Estimated by a model fitted to DFT

Pm-3m CuAu3(110) on Pnma PtSi(011) by ML-predicted r2SCAN+rVV10 → interface separation energy 2.49 J/m2
Fm-3m Pb (111) on top of I4_122 CdAs2 (100) by ML-predicted r2SCAN+rVV10 (remark: this method failed a lab check: work of separation) → interface separation energy 0.79 J/m2
R-3m BaGeF6(11-20) on Pnnm PtO2(110) by ML-predicted r2SCAN+rVV10 → interface separation energy 0.93 J/m2
Fm-3m AcH2 (111) on top of I4_1/a BaMoO4 (101) by ML-predicted r2SCAN+rVV10 (remark: this method failed a lab check: work of separation) → interface separation energy 0.72 J/m2
Pm-3m MgPd (110) on top of Pm-3m TaIr3 (111) by ML-predicted r2SCAN+rVV10 → interface separation energy 3.48 J/m2
Pm-3m HfRu (110) on top of I4/mmm NbGa3 (112) by ML-predicted r2SCAN+rVV10 → interface separation energy 3.66 J/m2
Im-3m V (110) on top of Pcca BiGaO3 (001) by ML-predicted r2SCAN+rVV10 (remark: this method failed a lab check: work of separation) → interface separation energy 2.73 J/m2
Pb (111) in contact with Bi2O3 (010) by ML-predicted r2SCAN+rVV10 (remark: this method failed a lab check: a work of adhesion's change between two substrates) → work of interfacial separation per unit area 0.45 J/m2
Pm-3m HoRh (110) on top of Pnma TcP3 (100) by ML-predicted r2SCAN+rVV10 (remark: this method failed a lab check: work of separation) → interface separation energy 2.84 J/m2
I4/mmm In(110) on I4/mmm TaNi2(001) by ML-predicted r2SCAN+rVV10 → interface separation energy 2.93 J/m2
I-4 Cu2ZnSnS4(001) on I-42m Cu2CdSnS4(001) by ML-predicted r2SCAN+rVV10 → interface separation energy 0.95 J/m2
I4_1md TaAs (001) on top of Fddd TiSi2 (111) by ML-predicted r2SCAN+rVV10 → interface separation energy 4.08 J/m2
Cr (110) in contact with MoN (0001) by ML-predicted r2SCAN+rVV10 (remark: this method has passed no lab check, and failed one on pairs that react) → work of interfacial separation per unit area 4.58 J/m2
P2_1/c Co2Al9 (101) on top of Fm-3m Au (110) by ML-predicted r2SCAN+rVV10 → interface separation energy 3.05 J/m2
Pbcn BiVO4(010) on Pca21 HfO2(100) by ML-predicted r2SCAN+rVV10 → interface separation energy 1.74 J/m2
R32 Ni3Se2 (10-11) on top of P6_3/mmc YCuO2 (11-22) by ML-predicted r2SCAN+rVV10 (remark: this method failed a lab check: work of separation) → interface separation energy 0.85 J/m2
La (111) in contact with ScPO4 (100) by ML-predicted r2SCAN+rVV10 (remark: this method failed a lab check: a work of adhesion's change between two substrates) → work of interfacial separation per unit area 1.19 J/m2
Pnma Ni2Si(001) on Cmc21 Ge2ON2(110) by ML-predicted r2SCAN+rVV10 (remark: this method failed a lab check: work of separation) → interface separation energy 2.63 J/m2
Rh (001) in contact with NiSi (210) by ML-predicted r2SCAN+rVV10 (remark: this method has passed no lab check, and failed one on pairs that react) → work of interfacial separation per unit area 4.53 J/m2
Nb(110) on Ta3N5(011) (pseudobrookite structure) by ML-predicted r2SCAN+rVV10 (remark: this method failed its lab check) → work of interfacial separation per unit area 2.76 J/m2
Fd-3m Ti2C (111) on top of P6_3mc GaN (10-10) by ML-predicted r2SCAN+rVV10 (remark: this method failed a lab check: work of separation) → interface separation energy 4.08 J/m2
P4/mbm Ta3B2 (111) on top of P-3m1 PtTe2 (0001) by ML-predicted r2SCAN+rVV10 → interface separation energy 2.13 J/m2
Pm-3m Cu3Au (100) on top of Fm-3m Cs2TeBr6 (100) by ML-predicted r2SCAN+rVV10 (remark: this method failed a lab check: work of separation) → interface separation energy 0.39 J/m2
P-3m1 Nd2O3 (01-11) on top of Pnma YCuS2 (001) by ML-predicted r2SCAN+rVV10 → interface separation energy 0.85 J/m2